Please note that all values here are machine-learned estimates of the indicated method's results, not actual calculations or measurements. Some random noise has been added.

Density functional theory with ML-predicted HSE06 puts the pair stabilization energy (energy saved by combining two neutral defects into a neutral complex) for the nearest-neighbour configuration of an empty Ge lattice site and Sb substituting for Ge in rutile GeO2 at about 3.64 eV.
The ML-predicted r2SCAN data give the interfacial dopant segregation energy for an extra Mn atom between lattice sites at an interface site in the CoSi (FeSi type)/Ge(001) stack (remark: an idealized interface) as about -2.8 eV.
In this work, the separation energy per unit area (after relaxation, impurity kept on the side that minimizes the energy) for a film of Sn(100) on Ta-ended ε-Fe2N-type Ta2N(0001) with H at 6.6 atoms per nm² at the interface (remark: this method has passed no lab check, and failed one on pairs that react) at the ML-predicted r2SCAN+rVV10 level is 2.3 J/m².
In ML-predicted HSE06, the pair dissociation energy (energy needed to split the neutral pair into isolated neutral defects) associated with rhombohedral LaAlO3 containing a single Ge atom replacing La and a single B interstitial as nearest neighbours is 3.77 eV.
Going by ML-predicted r2SCAN, the interfacial segregation energy for one S atom in an interstitial position at the interface of Si(111) with an overlayer of Ir2Si (Co2Si type) (remark: an idealized interface) should be -1.95 eV.
